ML estimates for possibly hypothetical materials (not calculations).

When YbNdScFeO6 [P41212] is calculated with ML-r2SCAN+U and HSE06, the ion-clamped dielectric constant is 4.33. We ran ML-DFT-r2SCAN on triclinic AlHfO2(LaO3) [P-1] and found that its predicted E_gap is 4.92 eV. We ran ML-DFT-r2SCAN on tetragonal LuNbO4 [I41/amd] and found that its E_f is -3.38 eV atom⁻¹. When amorphous Ge26Sb25Si20Te29 is calculated with ML-r2SCAN+rVV10 (remark: a learned potential made the glass), the mass density is 5.14 g/cm³. We ran ML-DFT-HSE06 on the (001) surface of La2W4O15 [P-1] (from the bulk band edges) and found that its IP is 9.21 eV. We ran ML-r2SCAN+rVV10 on tetragonal LaSc6Te4Se5 [I4] and found that its bulk modulus K is 61 GPa. When Ta vacancy diffusion in hexagonal Ta3Al [P63/mmc] (path: the easiest) is calculated with ML-r2SCAN on a learned potential's paths, the migration barrier is 1.21 eV. We ran ML-r2SCAN with HSE06 band edges on YGa in contact with Ga2AsP (110) (remark: this method failed a lab check) and found that its electron Schottky barrier is 0.91 eV.